Surrogate-model predictions

Within surrogate HSE06, Zr on Al's site next to interstitial F in α-Al2O3 (R-3c) is found to have a pairing energy (> 0 is attractive) for (Zr_Al-F_i)[2-] formed from Zr_Al[-] + F_i[-] of 0.41 eV. Within ML-predicted HSE06, the Ti-Ti pair (Ti_Ga–Ti_Ga) in β-Ga2O3 is found to have a pairing energy (> 0 is attractive) for neutral defects of 0 eV.